1. BaPoO3 (R3c): ML-r2SCAN energy of formation -1.9 eV per atom